Approximate values from a learned model:

Sr2CdO6H6 [No. 14] by ML-r²SCAN → electron effective mass 0.4 mₑ
SrSb2S6 [C2/c] by ML-r²SCAN+rVV10 → electron effective mass 0.9 mₑ
Cs5Na5Os2O12 [P-1] by ML-r²SCAN → electron effective mass 6 mₑ
Mn2InSiC2O11 [Pba2] by ML-r²SCAN+U → electron effective mass 3 mₑ
ordered Zn0.75Hg0.25O [No. 31] by ML-r²SCAN → electron effective mass 0.12 mₑ
C3H5TlN4O3S [P21/c] by ML-r²SCAN+rVV10 → electron effective mass 4 mₑ
Bi5AuSr8 [No. 82] by ML-r²SCAN+rVV10 → electron effective mass 2.2 mₑ
C5H8LiNO4 [No. 1] by ML-r²SCAN+rVV10 → electron effective mass 6 mₑ
Ca4Te6Pb2Xe [Pm] by ML-r²SCAN+rVV10 → electron effective mass 0.3 mₑ
ScFeLa2O6 [No. 225] by ML-r²SCAN+U → electron effective mass 10 mₑ
YNaSe2S8 [No. 119] by ML-r²SCAN → electron effective mass 0.7 mₑ
PdCs2Br2I4 [No. 139] by ML-r²SCAN+rVV10 → electron effective mass 0.26 mₑ
Ge6H4O2S2 [No. 2] by ML-r²SCAN+rVV10 → electron effective mass 0.6 mₑ
C20H22N2MgO10S2 [No. 2] by ML-r²SCAN+rVV10 → electron effective mass 8 mₑ
HfCe3N6 [No. 2] by ML-r²SCAN → electron effective mass 24 mₑ
K4SiS4 [No. 114] by ML-r²SCAN → electron effective mass 0.4 mₑ